Ge₇MoTe₁₆ [I4̄]; ML-r2SCAN+rVV10; average electron effective mass: 1.0 m_0